Surrogate-model predictions

estimated DFT-r2SCAN predicts that P hopping between interstitial positions in Ga₂O₃ in C2/m, monoclinic (β-phase, -1 charge state) has a migration barrier of 1.09 eV.
surrogate DFT-HSE06 gives vacancy-mediated Sn diffusion on the Si sublattice in SiC in P6₃mc, hexagonal (4H, +1 charge state) a migration barrier of 6.98 eV.
ML-DFT-HSE06 gives Nb hopping between interstitial positions in SrTiO₃ in I4/mcm, tetragonal (tetragonal, +5 charge state) a migration barrier of 3.19 eV.
ML-predicted DFT-r2SCAN gives Al migration by the interstitial mechanism in BN in F-43m (zinc-blende, charge -1) a migration barrier of 2.71 eV.
estimated DFT-r2SCAN gives vacancy-mediated Ga diffusion on the N sublattice in ZrN in Fm3̄m, cubic (rock-salt) a migration barrier of 3.9 eV.
estimated DFT-HSE06 predicts that Mo hopping between interstitial positions in Al₂O₃ in C2/m, monoclinic (θ-phase, +3 charge state) has a migration barrier of 1.53 eV.
ML-predicted DFT-HSE06 predicts that Ga hopping between interstitial positions in AlAs (+3 charge state) has a migration barrier of 1.24 eV.
surrogate DFT-r2SCAN gives Se migration by the vacancy mechanism in ZnS in F-43m (zinc-blende, on S's site, paired with a vacancy of S, charge 0) a migration barrier of 2.7 eV.